Learned estimates of DFT results for known or invented materials.

Q: What does ML-r2SCAN give for orthorhombic NbRhSb (niobium rhodium antimonide) (Pnma)?
A: The Young modulus is 128 GPa.

Q: What does ML-r2SCAN give for triclinic LiTiMn2V2Cu2 (P1)?
A: The Young modulus is 135 GPa.

Q: What does ML-r2SCAN give for monoclinic BaAl2Sn2 intermetallic (C2/m)?
A: The Young modulus is 55 GPa.

Task: estimate the ML-r2SCAN+rVV10 result for monoclinic Y6PTe3S2 (C2/m).
Answer: Young modulus 119 GPa